# ML estimates for possibly hypothetical materials

| crystal | symmetry | functional | wavelength (dip in reflectance) [nm] |
|---|---|---|---|
| Sc$_6$CrSn$_2$ | P$\bar{6}$2m | ML-r²SCAN | 476 |